Wherever a method is named below, the value is a machine-learned estimate of what it would give, not a calculation or measurement. Some random noise has been added.

The estimated r2SCAN value of the interface segregation energy for Be on the Si sublattice at the junction of IrSn2 and Si(110) (remark: an idealized interface) is -1.9 eV.
The short answer is that the estimated HSE06 binding energy of the added interstitial for an interstitial H atom added to a vacancy decorated with two In on adjacent substitutional sites in silicon (remark: all defects neutral) is about 2.2 eV.
Applied to a layer of Pd(111) on a substrate of Hf-ended SrHfO3(101) (orthorhombic perovskite structure) with 6.8e14 Cl atoms per square centimetre sandwiched between them (remark: not checked against measurements), estimated r2SCAN gives the relaxed separation energy per unit area as about 0.4 J/m2.
Within estimated HSE06, the binding energy (neutral pair relative to its separate neutral parts, positive if bound) for θ-Al2O3 in which the O monovacancy has captured the Mn interstitial comes to 3.82 eV.
